Output of a DFT surrogate for real and hypothetical materials

According to ML-r2SCAN+rVV10, Mg4Te3S (P21/m) has an effective hole mass of 0.9 m0.
At the ML-r2SCAN+rVV10 level, LaSc3Se6 (P21/m) shows an effective hole mass of 0.6 m0.
At the ML-r2SCAN+U+rVV10 level, TlVBr3 (P-3c1) shows an effective hole mass of 10 m0.
At the ML-r2SCAN+rVV10 level, Fr5NbS4Br2 (Amm2) shows an effective hole mass of 4 m0.